rhombohedral Sb(0001)/TiO$_2$(100) [P4$_2$/mnm]
functional: ML-r2SCAN+rVV10 with HSE06 band edges
remark: this method failed a lab check
Schottky barrier height for electrons: 0.43 eV

cubic Ir(100)/SnSe(010) [Cmcm]
functional: ML-r2SCAN+rVV10 with HSE06 band edges
remark: this method failed a lab check
Schottky barrier height for electrons: 0.02 eV

ζ-Fe2N-type W$_2$C(101)/trigonal AlPO$_4$(0001)
functional: ML-r2SCAN+rVV10 with HSE06 band edges
remark: this method failed a lab check
Schottky barrier height for electrons: 2.93 eV

cubic TiN(100)/wolframite-type ZnWO$_4$(010), lattice match 4
functional: ML-r2SCAN+rVV10 with HSE06 band edges
remark: this method failed a lab check
Schottky barrier height for electrons: 0.15 eV